According to ML-r2SCAN+rVV10, a neutral tellurium monovacancy (V_Te) in ordered MgTe0.2S0.8 (space group No. 119) (Te-rich limit) has a formation energy of 3.02 eV.

At the ML-r2SCAN+rVV10 level, a neutral sulfur monovacancy (V_S) in Sc2Ti3S9 (space group No. 166) (S-rich limit) shows a formation energy of 1.74 eV.